Values estimated by a neural network for possibly hypothetical materials (not simulated directly):

| Crystal | Symmetry | Method | Direct contribution to the absorption coefficient at 589 nm [per μm] |
|---|---|---|---|
| LiMnAlH6 | P63 | ML-r2SCAN shifted to the HSE06 gap | 0.0 |
| zinc gallium telluride (ZnGa₂Te₄) | P1̄ | ML-r2SCAN shifted to the HSE06 gap + spin-orbit coupling | 5.8 |
| Hg₁₉H₂₁NO₃ | P1 | ML-r2SCAN+rVV10 shifted to the HSE06 gap | 3.7 |
| lanthanum lutetium oxide (LaLuO₃) | P6₃/m | ML-r2SCAN shifted to the HSE06 gap | 0.0 |
| C14H24F4N4Si | P-1 | ML-r2SCAN+rVV10 shifted to the HSE06 gap | 0.0 |
| MgDy₂NiO₅ (magnesium dysprosium nickel oxide) | Immm | ML-r2SCAN+U shifted to the HSE06 gap | 0.0 |
| Bi3AgGeTe7 | P63 | ML-r2SCAN+rVV10 shifted to the HSE06 gap | 58.1 |
| Sr3MgTa2O9 | P-3m1 | ML-r2SCAN shifted to the HSE06 gap | 0.0 |
| Li₆SrF₁₂ (lithium strontium fluoride) | R3̄ | ML-r2SCAN shifted to the HSE06 gap | 0.0 |
| C₁₁H₁₁ClNO₅Re | Pc | ML-r2SCAN+rVV10 shifted to the HSE06 gap | 0.0 |
| CsRbZnCl₄ (cesium rubidium zinc chloride) | P2₁/m | ML-r2SCAN+rVV10 shifted to the HSE06 gap | 0.0 |
| Pr₂CoAlO₆ (praseodymium cobalt aluminum oxide) | R3̄ | ML-r2SCAN+U shifted to the HSE06 gap | 0.0 |
| C₈H₇CoN₃OSe₂ | P1̄ | ML-r2SCAN+rVV10 shifted to the HSE06 gap | 0.0 |
| lead diselenide (PbSe₂) | Pnnm | ML-r2SCAN+rVV10 shifted to the HSE06 gap | 20.2 |
| ordered HgGe₀.₅Si₀.₅P₂ | I4̄ | ML-r2SCAN shifted to the HSE06 gap | 5.5 |
| C₆H₇BrO₃ | P2₁2₁2₁ | ML-r2SCAN+rVV10 shifted to the HSE06 gap | 0.0 |
| Bi₂Ti₃V₆O₂₄ | P2₁ | ML-r2SCAN shifted to the HSE06 gap | 0.0 |
| Ge₂₄H₃₄CoN₂O₁₀ | P1̄ | ML-r2SCAN+rVV10 shifted to the HSE06 gap | 0.0 |
| C13H11As3O7 | P21 | ML-r2SCAN+rVV10 shifted to the HSE06 gap | 0.0 |
| LaCO₆N | P6̄m2 | ML-r2SCAN+rVV10 shifted to the HSE06 gap | 0.0 |
| Ca₁₀GaNb₅O₂₄ (calcium gallium niobium oxide) | P1 | ML-r2SCAN shifted to the HSE06 gap | 0.0 |
| BiRbSiO₄ | P2₁/m | ML-r2SCAN shifted to the HSE06 gap | 0.0 |
| MgCdPu2O8 | Cmmm | ML-r2SCAN+U shifted to the HSE06 gap | 0.1 |
| Cu3AgP8 | P1 | ML-r2SCAN shifted to the HSE06 gap | 9.4 |
| ErRh₃B₄O₁₂ | R32 | ML-r2SCAN shifted to the HSE06 gap | 0.0 |
| Ga₄Sr₅Te₄S₇ | Imm2 | ML-r2SCAN+rVV10 shifted to the HSE06 gap | 0.1 |
| Ag₂TeO₂S | Cmc2₁ | ML-r2SCAN+rVV10 shifted to the HSE06 gap | 0.0 |
| H₁₂C₁₃N₂ | C2/m | ML-r2SCAN+rVV10 shifted to the HSE06 gap | 0.0 |
| GdNa₃Br₃Cl₃ | R3 | ML-r2SCAN+rVV10 shifted to the HSE06 gap | 0.0 |
| CaTi₂O₅ (calcium titanium oxide) | Cmcm | ML-r2SCAN shifted to the HSE06 gap | 0.0 |
| C₂₂H₃₀Ca₄O₆ | P1̄ | ML-r2SCAN+rVV10 shifted to the HSE06 gap | 0.0 |
| K2Si2O5 | C2/c | ML-r2SCAN+rVV10 shifted to the HSE06 gap | 0.0 |